Estimates from a network trained on simulations for known or invented materials.

- ZrO₂(101) (P4₂/nmc) deposited on BaSiO₃(001) (P2₁2₁2₁): ML-r2SCAN+rVV10 with HSE06 band edges valence band lineup (ZrO₂ measured from BaSiO₃) 0.36 eV
- Hg₂GeSe₄(001) (I4̄) deposited on Sr₂Ta₂O₇(010) (Cmcm): ML-r2SCAN+rVV10 with HSE06 band edges valence band lineup (Hg₂GeSe₄ measured from Sr₂Ta₂O₇) 1.88 eV
- NdNbO₄(221̄) (C2/c) deposited on MoSe₂(0001) (P6₃/mmc): ML-r2SCAN+rVV10 with HSE06 band edges (remark: 4f levels left out) valence band lineup (NdNbO₄ measured from MoSe₂) -2.38 eV
- AlInP₂(100) (P4̄m2) [zincblende (110)] deposited on Cu₃NbS₄(110) (P4̄3m): ML-r2SCAN+rVV10 with HSE06 band edges valence band lineup (AlInP₂ measured from Cu₃NbS₄) 0.45 eV
- YCrO₃(100) (Pnma) deposited on Ba₄Ta₂O₉(101̄0) (P6₃/m), coincidence cell 2: ML-r2SCAN+rVV10 with HSE06 band edges valence band lineup (YCrO₃ measured from Ba₄Ta₂O₉) -0.28 eV
- MgMoN₂(0001) (P6₃/mmc) deposited on MoS₂(0001) (P6₃/mmc): ML-r2SCAN+rVV10 with HSE06 band edges valence band lineup (MgMoN₂ measured from MoS₂) 1.19 eV
- Fm-3m LiF(100) on Cmc21 Bi2SiO5(110): ML-r2SCAN+rVV10 with HSE06 band edges valence band lineup (LiF measured from Bi₂SiO₅) -3.03 eV
- ZnS(110) (F4̄3m) deposited on GaAs(100) (F4̄3m), coincidence cell 2: ML-r2SCAN+rVV10 with HSE06 band edges valence band lineup (ZnS measured from GaAs) -1.41 eV
- ZnGa₂O₄(110) (Fd3̄m) deposited on Zr₃GeO₈(101) (I4̄2m): ML-r2SCAN+rVV10 with HSE06 band edges valence band lineup (ZnGa₂O₄ measured from Zr₃GeO₈) -0.05 eV
- P-3c1 Mg4Nb2O9(0001) on P63mc CdSe(11-20), fit 4: ML-r2SCAN+rVV10 with HSE06 band edges valence band lineup (Mg₄Nb₂O₉ measured from CdSe) -1.42 eV
- CaTiO₃(010) (Pnma) deposited on Ge₂As₂Te₅(0001) (P3̄m1): ML-r2SCAN+rVV10 with HSE06 band edges valence band lineup (CaTiO₃ measured from Ge₂As₂Te₅) -2.15 eV
- Pnma SrGd2O4(001) on Amm2 CaTiS3(010): ML-r2SCAN+rVV10 with HSE06 band edges (remark: 4f levels left out) valence band lineup (SrGd₂O₄ measured from CaTiS₃) -1.33 eV
- MgTa₂O₆(100) (P4₂/mnm) deposited on GaBO₃(101̄1) (R3̄c): ML-r2SCAN+rVV10 with HSE06 band edges valence band lineup (MgTa₂O₆ measured from GaBO₃) 0.26 eV
- TbNiSb(100) (F4̄3m) deposited on CaZnF₄(001) (I4₁/a): ML-r2SCAN+rVV10 with HSE06 band edges (remark: 4f levels left out) valence band lineup (TbNiSb measured from CaZnF₄) 6.56 eV
- F-43m CdSe(110) on F-43m BN(110): ML-r2SCAN+rVV10 with HSE06 band edges valence band lineup (CdSe measured from BN) 1.35 eV
- Ba₂OTe(001) (P4/nmm) deposited on TiO₂(110) (P4₂/mnm), coincidence cell 2: ML-r2SCAN+rVV10 with HSE06 band edges valence band lineup (Ba₂OTe measured from TiO₂) 2.67 eV
- In₄Sn₃O₁₂(011̄) (P1̄) deposited on SrZn₂As₂(0001) (P3̄m1): ML-r2SCAN+rVV10 with HSE06 band edges valence band lineup (In₄Sn₃O₁₂ measured from SrZn₂As₂) -2.96 eV
- LiCoO₂(101̄4) (R3̄m) deposited on SrZrO₃(010) (Pnma), coincidence cell 2: ML-r2SCAN+rVV10 with HSE06 band edges valence band lineup (LiCoO₂ measured from SrZrO₃) 0.76 eV
- Ba₂OTe(001) (P4/nmm) deposited on SrZrO₃(100) (Pm3̄m): ML-r2SCAN+rVV10 with HSE06 band edges valence band lineup (Ba₂OTe measured from SrZrO₃) 1.88 eV
- KCl(110) (Fm3̄m) deposited on CdCN₂(011̄2) (R3̄m), coincidence cell 2: ML-r2SCAN+rVV10 with HSE06 band edges valence band lineup (KCl measured from CdCN₂) -2.09 eV
- NaAlF₄(010) (Cmcm) deposited on ZrS₃(001) (P2₁/m): ML-r2SCAN+rVV10 with HSE06 band edges valence band lineup (NaAlF₄ measured from ZrS₃) -3.09 eV
- PbZrO₃(100) (Pbam) deposited on CuInS₂(101) (I4̄2d): ML-r2SCAN+rVV10 with HSE06 band edges valence band lineup (PbZrO₃ measured from CuInS₂) -0.62 eV
- CeO₂(111) (Fm3̄m) deposited on TbPO₄(110) (I4₁/amd): ML-r2SCAN+rVV10 with HSE06 band edges (remark: 4f levels left out) valence band lineup (CeO₂ measured from TbPO₄) 0.53 eV
- I4/mmm Ba2PbO4(001) on Immm Li2PdO2(011): ML-r2SCAN+rVV10 with HSE06 band edges valence band lineup (Ba₂PbO₄ measured from Li₂PdO₂) -0.76 eV